crystal  method  remark  Young's modulus E [GPa]
hafnium phosphorus oxynitride glass (P/(Hf+P) = 0.11, N/(N+O) = 0.18)  ML-r2SCAN+rVV10  a learned potential made the glass  145